tetragonal AlGaAs2(100) [zincblende (110)]/orthorhombic CaCl2(100)
functional: ML-r²SCAN+rVV10 with HSE06 band edges
ΔE_c (AlGaAs2 relative to CaCl2): -1.72 eV

tetragonal Ga2AsP(001) [zincblende (100)]/rhombohedral B6As(10-11), coincidence cell 3
functional: ML-r²SCAN+rVV10 with HSE06 band edges
ΔE_c (Ga2AsP relative to B6As): -0.60 eV

orthorhombic Bi2O2S(021)/trigonal GeO2(01-11), coincidence cell 2
functional: ML-r²SCAN+rVV10 with HSE06 band edges
ΔE_c (Bi2O2S relative to GeO2): -1.43 eV

tetragonal ZnSnP2(100)/tetragonal PrOCl(001)
functional: ML-r²SCAN+rVV10 with HSE06 band edges
remark: 4f levels left out
ΔE_c (ZnSnP2 relative to PrOCl): -1.96 eV

C2/c Ba2ZnO3(001) on F-43m CdSe(110)
functional: ML-r²SCAN+rVV10 with HSE06 band edges
ΔE_c (Ba2ZnO3 relative to CdSe): 2.27 eV

monoclinic Al2O3(100)/rhombohedral NaLuS2(10-14)
functional: ML-r²SCAN+rVV10 with HSE06 band edges
ΔE_c (Al2O3 relative to NaLuS2): 1.09 eV

tetragonal Rb2HgO2(110)/tetragonal SrWO4(001)
functional: ML-r²SCAN+rVV10 with HSE06 band edges
ΔE_c (Rb2HgO2 relative to SrWO4): -0.83 eV

rhombohedral double perovskite Ba2BiSbO6(11-20)/tetragonal CuInS2(101), coincidence cell 2
functional: ML-r²SCAN+rVV10 with HSE06 band edges
ΔE_c (Ba2BiSbO6 relative to CuInS2): 0.50 eV